Predictions of a model fitted to DFT for real and hypothetical materials (not calculations):

formula	symmetry	system	method	remark	result
Ge2La3Pd	Pnma	-	ML-r2SCAN	-	formation enthalpy -0.94 eV atom⁻¹
Rh2Sb	Fm-3m	Sb–Rh antisite pair, charge: 0	ML-r2SCAN	-	defect formation energy E_form of a closely spaced antisite pair 4.07 eV
NiRh2Y2	Immm	(001) surface plane	ML-r2SCAN	-	specific surface energy 1.45 J m-2
As2BeSi	I-42d	As-on-Be antisite	ML-HSE06	further charges may be stable	transition level ε(0/-1) measured from the VBM 1.61 eV
cubic ScPt(110) contact to tetragonal Ba2ZnN2(001)	-	-	ML-r2SCAN+rVV10 with HSE06 band edges	this method failed a lab check	Schottky barrier height for electrons 0.18 eV
HfKLiTe3	P21/m	-	ML-HSE06	-	estimated band-gap energy 1.12 eV
Ag3BiS4	Pmn21	-	ML-HSE06	-	estimated band-gap energy 0.00 eV
Ag7Mn	Fm-3m	-	ML-r2SCAN	-	formation enthalpy 0.04 eV atom⁻¹
Ag4Hf6Mg5Pt4Ta3	P4/mmm	-	ML-r2SCAN	-	free-carrier plasma frequency 3.64 eV
glassy Si–Sr–O–N (35.5 at.% Si, 1.9 at.% Sr, 41.9 at.% O and 20.7 at.% N)	-	-	an ML model of a learned potential	-	ρ 2.66 g/cm^3
InP/In0.25Al0.625Ga0.125As heterojunction on a (001) InP substrate	-	-	ML-HSE06+SOC	this method failed a lab check	VBM of InP relative to In0.25Al0.625Ga0.125As -0.21 eV
AlInO4Zn	Cmcm	neutral missing In atom, In-rich chemical potentials	ML-r2SCAN	-	E_form 8.83 eV